Machine-learning estimates, not calculations

Crystal, Space group, System, Functional, Result
wurtzite GaN, P63mc, Cu on Ga's site next to O on N's site, ML-HSE06, binding energy (positive if they attract) (between neutral defects) 3.51 eV
4H-silicon carbide, -, (Ge_C–Cr_i) defect complex, surrogate HSE06, binding energy (positive if they attract) (Fermi level at the conduction band's bottom) 0.17 eV
alpha-quartz silica, P3221, (Fe_Si–Ge_Si) defect complex, surrogate HSE06, binding energy (positive if they attract) (between neutral defects) 0.06 eV
aluminum nitride (AlN), -, (Mn_i–Ni_i) defect complex, ML-estimated HSE06, binding energy (positive if they attract) (Mn_i(+1) + Ni_i(+1) → Mn_i–Ni_i(+2)) 0.14 eV